## Ir1 Ti2 Zr1 (C2, #5)
ML-r2SCAN meta-GGA results
sound velocity v<sub>T</sub> (shear mode): 2.42 km/s

## Ga9 Lu1 Rh1 Sn2 Zn2 (Pnma, #62)
ML-r2SCAN meta-GGA results
sound velocity v<sub>T</sub> (shear mode): 2.19 km/s

## C<sub>14</sub>H<sub>12</sub>O<sub>4</sub>S<sub>8</sub> (P-1, #2)
ML-r2SCAN+rVV10 results
sound velocity v<sub>T</sub> (shear mode): 1.81 km/s

## ordered ZnSnAs<sub>1.5</sub>P<sub>0.5</sub> (C2, #5)
ML-r2SCAN+rVV10 results
sound velocity v<sub>T</sub> (shear mode): 2.67 km/s

## C<sub>8</sub>H<sub>7</sub>O<sub>2</sub>CsTe (R-3, #148)
ML-r2SCAN+rVV10 results
sound velocity v<sub>T</sub> (shear mode): 1.45 km/s

## Mg3Sn4(PO4)6 (P21/m)
ML-r2SCAN+U results
sound velocity v<sub>T</sub> (shear mode): 3.13 km/s

## Fe1 Hf2 In1 Ir2 Rh1 Zn1 (R3m, #160)
ML-r2SCAN meta-GGA results
sound velocity v<sub>T</sub> (shear mode): 2.07 km/s

## Cu1 Sn3 (P6<sub>3</sub>/mmc, #194)
ML-r2SCAN meta-GGA results
sound velocity v<sub>T</sub> (shear mode): 1.34 km/s

## Ca2 Ni3 Sr6 Y4 Zr3 (F-43m, #216)
ML-r2SCAN meta-GGA results
sound velocity v<sub>T</sub> (shear mode): 1.86 km/s

## C<sub>20</sub>H<sub>32</sub>Ag<sub>2</sub>N<sub>6</sub>O<sub>6</sub>As<sub>2</sub> (P-1, #2)
ML-r2SCAN+rVV10 results
sound velocity v<sub>T</sub> (shear mode): 1.74 km/s

## P2 S8 Sn1 (P312, #149)
ML-r2SCAN+rVV10 results
sound velocity v<sub>T</sub> (shear mode): 2.00 km/s

## Cu4HgCaSn2S8 (C2)
ML-r2SCAN meta-GGA results
sound velocity v<sub>T</sub> (shear mode): 2.16 km/s